YAgAl2 (space group Cmcm, No. 63) | ML-DFT (r2SCAN) | shear modulus G: 51 GPa
Zn2Te2Se3O3 (space group Cc, No. 9) | ML-r²SCAN+rVV10 | hole effective mass mp*: 1.31 m_e
HfO2–crystalline Nb3Au interface, with 7 O/nm² at the interface | ML-DFT (r2SCAN) (remark: a learned potential made the glass) | work per unit area to separate the interface without relaxation: 2.90 J m⁻²
SrLaRh10 (space group Pmmm) | ML-DFT (r2SCAN) | Drude plasma frequency: 4.69 eV